Learned estimates of DFT results for possibly hypothetical materials

We ran ML-r²SCAN+rVV10 on Na(110) (Im-3m) grown on Rb3AuO(100) (Pm-3m) (remark: this method failed a lab check) and found that its work of separation is 0.59 J/m².
When the RhPb–GaN(10-10) interface is calculated with ML-r²SCAN, the interface energy is 1.57 J/m².